Estimated by a model fitted to DFT

formula; space group; case; functional; remark; result
zinc-blende ZnTe; -; complex of an extra, interstitial nitrogen atom and interstitial oxygen; estimated HSE06; -; binding energy evaluated at the valence band's top 0.68 eV
monoclinic HfO2; -; F_i defect and the Ni_i defect on neighbouring sites; surrogate HSE06; shallow levels aren't counted; 0/-1 level relative to the VBM 3.51 eV
β-SiC; -; nearest-neighbour pair of an interstitial K atom and the Cu interstitial; ML-predicted HSE06; shallow levels aren't counted; (+2/0) level measured from the valence band maximum 1.68 eV
germanium; -; S substitutional next to vanadium at an interstitial site; ML-HSE06 hybrid DFT; -; association energy (energy cost of separating the pair) for EF = Ev + Eg/2 1.29 eV
MgO; Fm-3m; Se on interstitial sites in the -2 charge state, rock-salt; ML-r2SCAN; -; migration energy 1.89 eV
bixbyite In2O3; Ia-3; nearest-neighbour pair of one S atom in place of a host O atom and a single Fe interstitial; surrogate HSE06; shallow levels aren't counted; +4/+2 level, VBM-referenced 1.01 eV
ZrO2; P21/c; interstitial Mn atoms in charge state 0, monoclinic; estimated r2SCAN; -; migration barrier 2.5 eV
2H-AlN; -; lanthanum atom occupying an aluminum site beside gallium at an aluminum site; ML-HSE06; -; energy gain upon Ga_Al(0) + La_Al(0) → Ga_Al–La_Al(0) 0.02 eV
ZrSiO4; -; Ag_i^0, zircon-type; ML-predicted HSE06; -; hopping barrier for long-range diffusion 0.11 eV
α-quartz SiO2; P3221; As_Si-Ca_Si pair; surrogate HSE06; shallow levels aren't counted; thermodynamic charge transition level (+2/+1) from the valence band 0.55 eV
hexagonal GaN; -; nearest-neighbor pair of an extra, interstitial manganese atom and substitutional zinc on the gallium sublattice; ML-estimated HSE06; -; pair binding energy (Zn_Ga(-1) + Mn_i(+2) → Zn_Ga–Mn_i(+1)) 1.6 eV
monoclinic Ga2O3; -; nearest-neighbour pair of Fe at a site normally held by Ga and Hf substituting for Ga; ML-HSE06; -; binding energy when E_F lies at the conduction band's bottom 0.61 eV
InGaZnO4; P2/m; single W atom replacing Zn and one Ta atom in place of a host Ga atom on neighbouring sites, an ordered alloy; surrogate HSE06; shallow levels aren't counted; position of the +5/+4 level above the VBM 1.58 eV
alpha-Al2O3; R-3c; first-neighbour pair formed by Li occupying one Al site and Ga at a site normally held by Al; surrogate HSE06; -; neutral-state association energy 0.09 eV
diamond cubic Si; Fd-3m; substitutional Pd on the Si site next to a single Bi atom replacing Si; ML-estimated HSE06; shallow levels aren't counted; thermodynamic +1/0 level above the valence band 0.5 eV
2H-WS2; -; complex of substitutional C on the S site and Ge substituting for W at nearest-neighbour separation; ML-HSE06; -; binding energy of the -2 complex 0.1 eV
HfZrO4; Pc; nearest-neighbour configuration of interstitial K and a vacant Zr site, an ordered alloy; ML-estimated HSE06; -; binding energy (positive if they attract) (Fermi level at the conduction band's bottom) 2.17 eV
h-boron nitride; P6₃/mmc, no. 194; scandium dopant on a boron site neighboring vanadium in an interstitial position; estimated DFT-HSE06; shallow levels aren't counted; transition level above valence band (0/-1) 4.93 eV
LaAlO3; R-3c; In migration by the interstitial mechanism, rhombohedral, charge +3; ML-predicted HSE06; -; energy barrier for diffusion (excluding formation) 1.21 eV
diamond (C); -; Pd on C's site next to interstitial Li; ML-HSE06; shallow levels aren't counted; 0/-1 level relative to the VBM 3.06 eV
NiSi2; Fm-3m; mobile interstitial F, fluorite-type; ML-predicted r2SCAN; -; migration enthalpy 0.71 eV
zinc-blende GaAs; -; substitutional Lu on the Ga sublattice next to substitutional Mg on the Ga sublattice; surrogate HSE06; -; energy released by the reaction Lu_Ga(0) + Mg_Ga(-1) → Lu_Ga–Mg_Ga(-1) 0 eV
β-Si3N4; P63/m; 1NN complex of a single Ca atom replacing Si with Br occupying one N site; ML-estimated HSE06; -; binding energy of the complex formed via Br_N(+2) + Ca_Si(-1) → Br_N–Ca_Si(+1) 2.4 eV
TiO2; P42/mnm; migration of interstitial tungsten, rutile, charge +2; ML-predicted r2SCAN; -; migration barrier 1.82 eV